Surrogate-model predictions

Fm-3m Au (110)/P6_3/mmc Sr (10-11)
functional: surrogate r2SCAN+rVV10
work of separation: 2.82 J/m²

R-3m Sb(0001) on P63/mmc InGaO3(0001)
functional: surrogate r2SCAN+rVV10
remark: this method failed a lab check: work of separation
work of separation: 0.35 J/m²